Within ML-r2SCAN+rVV10 with HSE06 band edges, the TaS₂/ML SnS₂ junction (remark: this method failed a lab check) is found to have a barrier height ΦBn of 1.11 eV.
the VSe₂/ML MoS₂ junction was studied in ML-r2SCAN+rVV10 with HSE06 band edges (remark: this method failed a lab check), where its barrier height ΦBn equals 0.99 eV.
the Sn(100)/ML TiS₃ junction was studied in ML-r2SCAN+rVV10 with HSE06 band edges (remark: this method failed a lab check), where its barrier height ΦBn equals 0.23 eV.
Within ML-r2SCAN+rVV10 with HSE06 band edges, monolayer HfS2 on Ir(100) (remark: this method failed a lab check) is found to have a barrier height ΦBn of 0.67 eV.
Within ML-r2SCAN+rVV10 with HSE06 band edges, the Al(100)/ML GaS junction (remark: this method failed a lab check) is found to have a barrier height ΦBn of 0.84 eV.
Within ML-r2SCAN+rVV10 with HSE06 band edges, the Cr(110)/ML SnS junction (remark: this method failed a lab check) is found to have a barrier height ΦBn of 0.96 eV.
monolayer WSe2 on CoSi2(111) was studied in ML-r2SCAN+rVV10 with HSE06 band edges (remark: this method failed a lab check), where its barrier height ΦBn equals 1.49 eV.
the NbN(100)/ML GeS junction was studied in ML-r2SCAN+rVV10 with HSE06 band edges (remark: this method failed a lab check), where its barrier height ΦBn equals 0.57 eV.